Estimates, from a fitted model

Columns: ML-estimated Young's modulus [GPa]; ML-estimated energy of formation [eV/atom]; ML-estimated volume per atom [Å³]
Ta0.8Fe0.2C0.994 393 -0.51 10.79
HfTaTiVC4 468 -0.84 10.84
Pr3Cu2B2N3 177 -1.07 14.31
cubic ScMn (Pm-3m) 104 -0.16 17.73
Ti2NiS 195 -0.97 14.16
monoclinic Tl4Se3 (P21/c) 25.3 -0.31 29.2
Ce2Zr2O7 217 -3.85 13.85
Ca2Al11Ni3 137 -0.44 16.88
GdSi6 (Pm-3m) 123 -0.13 18.63
Dy2YCuSn 93 -0.57 25.3
hexagonal Hf3GeC2 (P63/mmc) 305 -1.01 14.49
Ti0.98Zn0.02O2 252 -3.25 10.75
ReH8N2Cl6 19.6 -0.68 14.31
Ta2Au 217 -0.10 17.49
Al0.92Rh0.08 132 -0.24 16.51
TbCo2.95Cu1.05C 176 -0.24 12.91
Hf3Al0.6Si1.4 218 -0.72 18.50
Zr0.9V0.1C 396 -0.99 12.81
Ti0.7V0.3C 476 -0.85 9.98
La4IPd 42.1 -0.76 33.2
Fe13Te126 40.3 -0.04 30.9
S0.1Cd0.9 46.7 -0.13 21.8
Zr2Fe4S3 185 -0.90 14.33
Ca2CuNiN2 137 -0.67 15.37